Surrogate-model predictions

## alpha-quartz silica, P-for-O substitution complexed with a Si vacancy defect
estimated DFT-HSE06 results
remark: shallow levels aren't counted
charge-state transition level (−/3−) referenced to the VBM: 5.97 eV

## monoclinic HZO (HfZrO4) (Pc, #7), B-for-Zr substitution complexed with a Ti-for-Hf substitution, long-range-ordered alloy
ML-predicted DFT-HSE06 results
remark: shallow levels aren't counted
charge-state transition level (2+/+) referenced to the VBM: 0.63 eV